However they are worded, all statements below give machine-learned estimates of the named method's results, not calculations or measurements. Some random noise has been added.

Entry for a nearest-neighbor C(O)–Tiᵢ pair in zircon-type hafnium silicate: surrogate HSE06 binding energy (positive if they attract) (between neutral defects) = 6.4 eV.
This section concerns Sn on Y's site next to interstitial Nb in cubic Y2O3 (Ia-3), whose binding energy of the complex (> 0 is attractive) for neutral pair from neutral constituents in surrogate HSE06 is about 2.1 eV.
Estimated best-site segregation energy (interface minus semiconductor interior) for the CuGa2/Si(111) heterointerface hosting Se occupying one Si site (remark: an idealized interface) (surrogate r²SCAN): -1.74 eV.
The E_bind for neutral defects (positive means attraction) for a vacancy on the O sublattice paired with Pd substituting for Al (VO–PdAl) in rhombohedral perovskite LaAlO3, according to surrogate HSE06, is 2.73 eV.
Using surrogate r²SCAN, we find that the separation energy per unit area (after relaxation, impurity kept on the side that minimizes the energy) for the Ni(001)/RuO2(100) (rutile type) interface with 9.0 atoms/nm² of Mn (remark: not checked against measurements) is about 2.7 J/m².
In the surrogate HSE06 description of a pair made of Mn incorporated on the Si sublattice and S incorporated on the C sublattice in zinc-blende SiC, the pair binding energy (isolated defects minus complex) for neutral defects is 2.6 eV.
For the bulk-to-interface segregation energy for a substitutional Mg atom at the boundary between Si(110) and a film of GdSi2 (ThSi2 type) (remark: an idealized interface), the surrogate r²SCAN value is -2.7 eV.
Within the surrogate HSE06 approximation, the capture energy (drop in energy on adding one neutral interstitial to the neutral cluster) for the Mo_i defect attached to a vacancy with three P on neighbouring lattice sites in α-germanium takes the value 3.5 eV.
Within surrogate r²SCAN+rVV10, the relaxed adhesion energy (work per area to split the interface, minimized over which surface keeps the impurity) for TiB(101) (FeB type) coated with Cr(110), with 5.8e14 atoms/cm² of Cl at the boundary (remark: this method has passed no lab check, and failed one on pairs that react) comes to about 0.8 J/m².
If surrogate HSE06 is used for the nearest-neighbour pair of the W vacancy and the Zn adatom in 1L-WSe2 (remark: all defects neutral), the resulting pair binding energy is about 3.5 eV.
Evaluating the binding energy (isolated defects minus complex) for neutral pair from neutral constituents for a tantalum–bismuth defect pair (Taᵢ–Bi(O)) in cassiterite (tin(IV) oxide) with surrogate HSE06 gives 0.1 eV.
We consider the P–Na complex (P_Ge–Na_i) in α-quartz GeO2, for which the surrogate HSE06 association energy for neutral defects (isolated defects minus complex) is 1.5 eV.
Method: surrogate r²SCAN; property: work of separation after relaxation; structure: Au(001) on VB(111) (CrB type) with an amount of N equivalent to 0.33 ML where the two meet (remark: not checked against measurements); value: 1.9 J/m².
Note that the surrogate HSE06 binding energy (positive if they attract) (between neutral defects) for the Cr_i-Ba_Cd associate in CdTe (cadmium(II) telluride) is 0.4 eV.
Entry for the Al–Bi complex (Al(i)–Bi(Si)) in β-silicon nitride (#176): surrogate HSE06 binding energy (positive if they attract) (between neutral defects) = about 5.73 eV.
